Estimated by a model fitted to DFT

compound	method	remark	work of interfacial separation [J m⁻²]
tetragonal Sr2Nb5O9(001)/hexagonal Zr3Al3C5(0001)	estimated r²SCAN+rVV10	-	1.73
hexagonal Mo2GaC(0001)/rhombohedral LiPb(11-20)	estimated r²SCAN+rVV10	-	2.63
hexagonal Hf(0001)/cubic SiC2N4(111)	estimated r²SCAN+rVV10	this method failed a lab check: work of separation	2.59
hexagonal Cr2AlC(0001)/orthorhombic Ag2BaSnSe4(010)	estimated r²SCAN+rVV10	this method failed a lab check: work of separation	2.16
orthorhombic BaAg2(112)/tetragonal TaRu(101)	estimated r²SCAN+rVV10	-	2.26
orthorhombic VB(111)/hexagonal Ru(10-11)	estimated r²SCAN+rVV10	-	5.69
orthorhombic LiC(101)/orthorhombic SrSi6N8(010)	estimated r²SCAN+rVV10	-	0.9
orthorhombic Mo2C(010)/cubic Nb(110)	estimated r²SCAN+rVV10	-	4.89
Fm-3m NaCl(100) on I-42m Cu2CdGeTe4(001)	estimated r²SCAN+rVV10	-	0.25
trigonal Ta2N(11-2-1)/cubic LaRu2(111)	estimated r²SCAN+rVV10	-	2.98
Pm-3m CoAl(110) on Fm-3m ScS(100)	estimated r²SCAN+rVV10	-	1.83
hexagonal Zr5Si3(10-10)/cubic Al(100)	estimated r²SCAN+rVV10	-	3.5